Q: What does ML-r2SCAN give for Ni and Sn on each other's sites in NiCu4Sn (space group F-43m) (charge: 0)?
A: The energy cost of swapping two nearby atoms is 0.90 eV.

Task: estimate the ML-HSE06 + spin-orbit coupling result for the In0.5Ga0.5As0.9375P0.0625/In0.1875Al0.5Ga0.3125P0.1875Sb0.8125 interface grown on AlP0.75Sb0.25(001) (remark: this method failed a lab check).
Answer: CBM of In0.1875Al0.5Ga0.3125P0.1875Sb0.8125 relative to In0.5Ga0.5As0.9375P0.0625 0.40 eV

Q: What does ML-r2SCAN+rVV10 give for two-layer Zr2AsTe2 (remark: this method failed a lab check)?
A: The W_sep is 0.359 J/m².

Q: What does ML-r2SCAN give for orthorhombic SnSeS(001) (space group Cmcm, orthorhombic)?
A: The surface formation energy is 0.12 J/m².